Neural-network predictions (not simulated directly).

PbAl2O4 (space group Ama2), at 300 K by ML-r2SCAN => lattice thermal conductivity without isotope scattering 2.33 W/mK
Rb2Ta2TeWO12 (space group P-1), at 300 K by ML-r2SCAN => lattice thermal conductivity without isotope scattering 1.76 W/mK
NaP (space group P212121) by ML-r2SCAN => isotropic average of the lattice thermal conductivity tensor at 300 K without isotopic disorder (phonon Boltzmann equation, r2SCAN meta-GGA) 1.05 W/mK
La2AgInSe5 (space group Pnma) by ML-r2SCAN => isotropic average of the lattice thermal conductivity tensor at 300 K without isotopic disorder (phonon Boltzmann equation, r2SCAN meta-GGA) 0.73 W/mK
In2Al2SnTe4 (space group C2), temperature: 300 by ML-r2SCAN+rVV10 => isotropic average of the lattice thermal conductivity tensor at 300 K without isotopic disorder (phonon Boltzmann equation, r2SCAN meta-GGA) 3.6 W/mK
RbTlCO3 (space group C2/m, no. 12), 300 K by ML-r2SCAN => lattice thermal conductivity without isotope scattering 0.66 W/mK
KGaS2 (space group I4/mcm), temperature: 300 by ML-r2SCAN+rVV10 => isotropic average of the lattice thermal conductivity tensor at 300 K without isotopic disorder (phonon Boltzmann equation, r2SCAN meta-GGA) 4.4 W/mK
RbYS2 (space group P63/mmc), at 300 K by ML-r2SCAN+rVV10 => lattice thermal conductivity without isotope scattering 4.8 W/mK
AcGaN2 (space group P3121, no. 152), 300 K by ML-r2SCAN => lattice thermal conductivity without isotope scattering 5.4 W/mK
Ti7Cd7SiO23 (space group P63cm) by ML-r2SCAN+rVV10 => isotropic average of the lattice thermal conductivity tensor at 300 K without isotopic disorder (phonon Boltzmann equation, r2SCAN meta-GGA) 2.21 W/mK
TcBr3 (space group C2/m, no. 12), 300 K by ML-r2SCAN+rVV10 => lattice thermal conductivity without isotope scattering 3.7 W/mK
Sm4Si2O7Se3 (space group I41/amd, no. 141), 300 K by ML-r2SCAN => lattice thermal conductivity without isotope scattering 1.27 W/mK
Hf2Ti3In2O13 (space group I4cm, no. 108) by ML-r2SCAN => isotropic average of the lattice thermal conductivity tensor at 300 K without isotopic disorder (phonon Boltzmann equation, r2SCAN meta-GGA) 2.79 W/mK
Si3Ge4Au6O17 (space group Cmm2, no. 35), temperature: 300 by ML-r2SCAN => isotropic average of the lattice thermal conductivity tensor at 300 K without isotopic disorder (phonon Boltzmann equation, r2SCAN meta-GGA) 1.72 W/mK
FrRbSeO3 (space group P-3m1, no. 164), 300 K by ML-r2SCAN => lattice thermal conductivity without isotope scattering 0.80 W/mK
Tb3FeAlS7 (space group P63), at 300 K by ML-r2SCAN => lattice thermal conductivity without isotope scattering 0.94 W/mK